amorphous 49.6Ta₂O₅–24.3La₂O₃–26.1TiO₂ (mol%)
functional: ML-r2SCAN with HSE06's shift
remark: a learned potential made the glass; this method failed a lab check
predicted Tauc gap: 4.59 eV

amorphous Zr51Hf49 oxynitride with 51% N
functional: ML-r2SCAN with HSE06's shift
remark: a learned potential made the glass; this method failed a lab check
predicted Tauc gap: 3.04 eV